Machine-learning estimates, not calculations

{"compound": "W₂B (211)/Ti₃InN (100) junction", "method": "ML-predicted r2SCAN+rVV10", "work of separation [J/m²]": 4.35}
{"compound": "V₃B₄ (001)/VTc (111) junction", "method": "ML-predicted r2SCAN+rVV10", "work of separation [J/m²]": 5.06}